Calculated results with some random noise added

approximate HSE06 predicts that the C_O substitutional defect directly beside the S-on-O substitution in monoclinic HfO2 (remark: a level of C_O–S_O may be missing) has a transition level above valence band (+2/+1) of 2.55 eV.
approximate HSE06 gives a single H interstitial directly beside interstitial H in β-Si3N4 a thermodynamic charge transition level (0/-2) from the valence band of 4.73 eV.
approximate HSE06 gives a nearest-neighbor pair of an Y atom occupying an Al site and La at an Al site in α-Al2O3 (space group R-3c) (remark: some electrons of La_Al–Y_Al(-2) may be the host's own) a -1/-2 level, VBM-referenced of 7.95 eV.
approximate HSE06 predicts that Hf replacing an Al atom beside C on the N site in wurtzite AlN has a transition level above valence band (+1/0) of 1.2 eV.